At the ML-r2SCAN meta-GGA level, CrNb₄SrSb₆ (space group P3, #143) shows a plasma frequency of 1.85 eV. According to ML-r2SCAN meta-GGA, AuPdNi₃La₆ (space group R3̄m, #166) has a shear modulus of 14.5 GPa. At the ML-r2SCAN meta-GGA level, the (010) surface of NbGa2 (space group Cmcm) shows a work function of 4.26 eV. According to ML-r2SCAN meta-GGA, the (201̄) surface plane of BaLi₃P₂ (space group C2/m, #12) has an ionization potential of 2.43 eV. At the ML-r2SCAN meta-GGA level, the (101̄2) surface plane of Ni₃Co₂La (space group P6/mmm, #191) shows a surface energy of 1.75 J/m2. At the ML-r2SCAN+rVV10 level, amorphous Sc40Hf29Al18Ta13 oxide (remark: a learned potential made the glass) shows a density of 6.30 g/cm³. According to ML-r2SCAN+rVV10, a-(SiO₂)₀.₅₃(HfO₂)₀.₃₈₉(Y₂O₃)₀.₀₄₃(Ta₂O₅)₀.₀₃₈ (remark: a learned potential made the glass) has a Young's modulus of 87 GPa. At the ML-r2SCAN meta-GGA level, Ga₂SrGeSi (space group P3m1, #156) shows a plasma frequency of 1.94 eV. According to ML-r2SCAN+rVV10, amorphous Ge11Se5S84 (remark: a learned potential made the glass) has a formation energy of -0.03 eV/atom. According to ML-r2SCAN meta-GGA, Ga₃CoZr₂ (space group Cm, #8) has a shear modulus of 71 GPa. At the ML-r2SCAN+rVV10 level, amorphous Si72B24Al4 oxide (remark: a learned potential made the glass) shows a formation energy of -2.88 eV/atom. According to ML-GW (G₀W₀@HSE06), Al₃LiSbTe₂As (space group P2₁/m, #11) has a predicted band gap of 2.46 eV. At the ML-r2SCAN+rVV10 level, amorphous Ta66Si34 oxide (remark: a learned potential made the glass) shows a density of 5.72 g/cm³. According to ML-r2SCAN with HSE06 band edges, the TiZn₃–Si(110) interface, with segregated Sb (remark: this method failed a lab check) has an electron barrier of 0.24 eV. At the ML-r2SCAN meta-GGA level, the (011) surface plane of Na₂PoS₃ (space group P2₁/c, #14) shows a surface energy of 0.30 J/m2. At the ML-r2SCAN+rVV10 level, two-layer Ta₂NiS₆ (remark: this method failed a lab check) shows a work of separation of 0.328 J/m².